These calculated values have been blurred a little, so none is exact.

The table lists the approximate r2SCAN with HSE06 band edges p-type barrier height for crystalline NbN on amorphous Al2O3 with 2 O/nm² between them (remark: a learned potential made the glass; doubtful) as 3.9 eV.
Within the approximate r2SCAN+rVV10 with HSE06 band edges approximation, the VBM of WSeTe relative to MoSeS for MoSeS on WSeTe (remark: this method failed a lab check: barrier for holes) takes the value 1.85 eV.
For a fluorine-on-oxygen substitution adjacent to a titanium-on-hafnium substitution in HZO (HfZrO<sub>4</sub>) (Pc, #7, alloy with ordered site occupancy), the (+1/+2) CTL above the VBM at the approximate HSE06 level of theory is 0.09 eV.
With the approximate HSE06 functional, the E<sub>bind</sub> for neutral defects (energy cost of separating the pair) for a boron-on-silicon substitution adjacent to the oxygen vacancy in disilicon dinitride oxide (Si<sub>2</sub>N<sub>2</sub>O) (Cmc2<sub>1</sub>, #36) works out to about 2.6 eV.
When the Ti(Ca) alloy at 500 K is treated with approximate r2SCAN, the minimum segregation energy is -0.31 eV.
As for an oxygen–zinc divacancy in zinc oxide (ZnO), the E<sub>bind</sub> for neutral defects (energy cost of separating the pair) with approximate HSE06 comes out at about 4.3 eV.
The approximate r2SCAN functional places the energy difference, bulk interstitial in Si<sub>0.75</sub>Ge<sub>0.25</sub> minus principal interface site for Li as an interstitial at the interface of Si on Si0.75Ge0.25(001) (1.66×10¹⁴ per cm²) (remark: the alloy is an ordered stand-in) at 0.02 eV.
Estimated work of separation W<sub>sep</sub> for bilayer Cu2Cl(OH)3 (approximate r2SCAN+rVV10): 0.6 J m⁻².
Based on approximate r2SCAN, the barrier to long-range migration in three dimensions for Ge migration by the interstitial mechanism in AlAs (F-43m, zinc-blende, charge 0) is estimated at about 0.3 eV.
At the approximate HSE06 level, the interface segregation energy E<sub>seg</sub> with respect to bulk Si for interstitial oxygen at the interface of silicon grown on (001)-oriented Si<sub>0.75</sub>Ge<sub>0.25</sub> (1.66 × 10¹⁴ atoms per square centimeter) (remark: the alloy is an ordered stand-in; a nearly equal site gives another shift) is about -0.08 eV.
For reference, the approximate r2SCAN+rVV10 with HSE06 band edges CBM of ZnSe relative to WS<sub>2</sub> for F-43m ZnSe(110) on P63/mmc WS2(0001) is -0.15 eV.
If you need the CBM of InAs relative to InAs<sub>0.375</sub>P<sub>0.625</sub> for the InAs<sub>0.375</sub>P<sub>0.625</sub>/InAs heterojunction on a (001) GaP<sub>0.0625</sub>Sb<sub>0.9375</sub> substrate, approximate HSE06+SOC gives about 0.0 eV.
Result for SiH on MoSi2N4 (remark: this method failed a lab check: barrier for holes), approximate r2SCAN+rVV10 with HSE06 band edges level, VBM of MoSi<sub>2</sub>N<sub>4</sub> relative to SiH: -0.45 eV.
Method: approximate PBE0; property: (+1/+2) CTL above the VBM; structure: a fluorine divacancy in fluorite calcium fluoride; value: 6.93 eV.
Applied to Cu Σ3(110) twist GB (form 2) with S_i (site 3) + Cu vacancy (tight site), approximate r2SCAN (Ansatz, relaxing) gives the E<sub>seg</sub> per defect as about -0.6 eV.
Method: approximate HSE06; property: E<sub>bind</sub> for neutral defects (energy cost of separating the pair); structure: an arsenic-on-nitrogen substitution adjacent to interstitial gallium in gallium nitride (GaN); value: 0.95 eV.
